Values estimated by a neural network.

ML-DFT-r2SCAN gives Sc₄AuSe₂ (Cmcm) a formation energy from the elements of -1.32 eV per atom.

ML-r2SCAN+rVV10 gives Y4Sc8Si3Te3 (C2/c) a formation energy from the elements of -0.87 eV per atom.